Approximate values from a learned model for known or invented materials (not calculations):

1. Ni3Ge (Pm-3m): ML-DFT (PBEsol) phonon-limited resistivity at 300 K 39.0 μΩ cm
2. MoFeCo2 (R-3m): ML-DFT (PBEsol) phonon-limited resistivity at 300 K 27.2 μΩ cm
3. Hf3Y5C8 (R-3m): ML-r2SCAN meta-GGA phonon-limited resistivity at 300 K 28.5 μΩ cm
4. Pb3RhRuGa3Ba8 (P-31m): ML-r2SCAN meta-GGA phonon-limited resistivity at 300 K 148 μΩ cm
5. CuCo3 (Fmmm): ML-DFT (PBEsol) phonon-limited resistivity at 300 K 3.04 μΩ cm
6. Pt6Ag9BaO5 (I4/mmm): ML-r2SCAN meta-GGA phonon-limited resistivity at 300 K 28.3 μΩ cm
7. AuMgSb (C2/m): ML-PBEsol+SOC phonon-limited resistivity at 300 K 39.7 μΩ cm
8. MgDy2Ge2H (P4/mbm): ML-r2SCAN meta-GGA phonon-limited resistivity at 300 K 48 μΩ cm
9. Al7Sc6MgTb2Si2 (Cmmm): ML-r2SCAN meta-GGA phonon-limited resistivity at 300 K 61 μΩ cm
10. AuCu9Sr2 (Cmmm): ML-r2SCAN meta-GGA phonon-limited resistivity at 300 K 9.2 μΩ cm
11. ZrMn3Pt8 (P6/mmm): ML-DFT (PBEsol) phonon-limited resistivity at 300 K 28.7 μΩ cm
12. Ag5In3Al2Y3Ca2 (C2/m): ML-r2SCAN meta-GGA phonon-limited resistivity at 300 K 46.2 μΩ cm